Neural-network predictions for known or invented materials (not calculations):

We ran ML-r2SCAN on MnNi6Ir [Fm-3m] and found that its longitudinal sound speed is 5.7 km/s. When Y4PtGe8 [Pmm2] is calculated with ML-r2SCAN, the longitudinal sound speed is 4.7 km/s. We ran ML-r2SCAN on Sc4ZnSi [C2/c] and found that its longitudinal sound speed is 5.8 km/s. We ran ML-r2SCAN on ErCu4Zn [F-43m] and found that its longitudinal sound speed is 4.4 km/s. When Tb2MgZrB8 [Pbam] is calculated with ML-r2SCAN, the longitudinal sound speed is 7.8 km/s. We ran ML-r2SCAN+U+rVV10 on AlCaF3 [C2/m] and found that its longitudinal sound speed is 5.5 km/s. When Eu2Cr3O8 [C2/m] is calculated with ML-r2SCAN+U, the longitudinal sound speed is 6.3 km/s. We ran ML-r2SCAN on Fe6CuP9O2 [Immm] and found that its longitudinal sound speed is 7.1 km/s. We ran ML-r2SCAN on SrPt(AsO4)2 [P-3] and found that its longitudinal sound speed is 4.1 km/s. We ran ML-r2SCAN on Ti4Ag3Rh [R-3m] and found that its longitudinal sound speed is 4.8 km/s. When PtAgRu2 [Pmc21] is calculated with ML-r2SCAN, the longitudinal sound speed is 5.0 km/s. When GdCoRu [Imma] is calculated with ML-r2SCAN, the longitudinal sound speed is 4.1 km/s. When Cr3NiAl4 [P4/mmm] is calculated with ML-r2SCAN, the longitudinal sound speed is 6.8 km/s. When Tl3Zn12CoPd2 [P3] is calculated with ML-r2SCAN, the longitudinal sound speed is 3.2 km/s. When Ni4B2Se6O25 [P-3] is calculated with ML-r2SCAN+U, the longitudinal sound speed is 5.3 km/s. When CaFeGa3 [P4/nmm] is calculated with ML-r2SCAN, the longitudinal sound speed is 4.6 km/s. We ran ML-r2SCAN on In3Fe10Sn2Pd15 [Cmmm] and found that its longitudinal sound speed is 4.7 km/s. When SrCo2Ru [R-3m] is calculated with ML-r2SCAN, the longitudinal sound speed is 4.4 km/s. We ran ML-r2SCAN on NaLiSb2S4 [C2] and found that its longitudinal sound speed is 3.6 km/s. When Au6AlSi [Cmcm] is calculated with ML-r2SCAN, the longitudinal sound speed is 3.2 km/s. When FeCoO2F2 [Pmmm] is calculated with ML-r2SCAN+U, the longitudinal sound speed is 6.9 km/s. When Hf3ZrCo2 [P4/mmm] is calculated with ML-r2SCAN, the longitudinal sound speed is 4.3 km/s. When SrZn2O3 [P212121] is calculated with ML-r2SCAN, the longitudinal sound speed is 5.2 km/s. We ran ML-r2SCAN on TaNb2Zn6Pt3 [Pmmn] and found that its longitudinal sound speed is 4.7 km/s.